Q: What does ML-r2SCAN+rVV10 give for Sr2BiH (P2/m, no. 10)?
A: The conduction-band effective mass along c is 0.50 mₑ.

Q: What does ML-r2SCAN+rVV10 give for Ca3ThS7 (Imm2)?
A: The conduction-band effective mass along c is 1.82 mₑ.